* VPd$_{4}$Sn (P6/mmm, No. 191): ML-r²SCAN reflectance (550 nm) 58.3 %